Rough figures, taken from calculations and perturbed at random

Compound	Space group	System	Theory	Result
theta-Al2O3	C2/m	F in place of one O atom next to Hf on the Al site	approximate HSE06	binding energy (positive if they attract) (F_O(+1) + Hf_Al(-1) → F_O–Hf_Al(0)) 0.83 eV
4H-SiC	-	Sc on Si's site next to interstitial O	approximate HSE06	reaction energy gain for Sc_Si(0) + O_i(+1) → Sc_Si–O_i(+1) 1.5 eV